Task: estimate the ML-r2SCAN result for the point defect V_O× in Os₁₂Tl₁₂O₄₁ (#119) (O-rich).
Answer: defect formation energy 0.51 eV

Q: What does ML-HSE06+SOC give for In0.3125Al0.6875N/Al0.3125Ga0.6875N on GaN(0001) (remark: this method failed a lab check)?
A: The CBM of Al₀.₃₁₂₅Ga₀.₆₈₇₅N relative to In₀.₃₁₂₅Al₀.₆₈₇₅N is 0.58 eV.

Q: What does ML-r²SCANh give for AgAsS₂ (#122)?
A: The predicted Eg is 1.94 eV.

Q: What does ML-r2SCAN give for Rb3SrHg2F9 (P-3m1)?
A: The effective mass (holes) is 1.62 m0.

Q: What does ML-r²SCAN+rVV10 give for a single Cu ↔ Zn site swap in Zn₃CuSe₄ (#85) (charge: 0)?
A: The total energy change on exchanging the positions of two nearby atoms is 0.05 eV.

Q: What does ML-HSE06, on the structure from r²SCAN give for CaCd3O4 (Cmmm)?
A: The ε∞ is 4.46.

Q: What does ML-PBEsol give for Mn2ZnBi2Rh4W7 (I4/mmm)?
A: The electron-phonon resistivity at 300 K is 39.6 uOhm cm.

Q: What does ML-HSE06 give for O vacancy in BiInTa2O8 (P2/c) (remark: further charges may be stable)?
A: The acceptor level (0/-1) above Ev is 3.80 eV.

Q: What does ML-r2SCAN give for Ga solute in W at 500 K?
A: The Gibbs energy of GB segregation is -1.01 eV.

Q: What does ML-r2SCAN give for MoIn₇LiSe₁₂ (#40)?
A: The effective mass (holes) is 5.4 m0.

Task: estimate the ML-r²SCAN+rVV10 with HSE06 band edges result for ZrRu(110)/InGaP₂(112) [zincblende (110)] (remark: this method failed a lab check).
Answer: electron injection barrier 0.59 eV

Q: What does ML-r2SCAN give for BaMgTa2IrO9 (P21)?
A: The electron band mass is 9.5 m0.